Formula	Symmetry	Case	Method	Close anti-site pair energy [eV]
BiSb$_{7}$Se$_{19}$	P$\bar{6}$c2	Bi and Sb on each other's sites, charge: 0	ML-r²SCAN	-0.04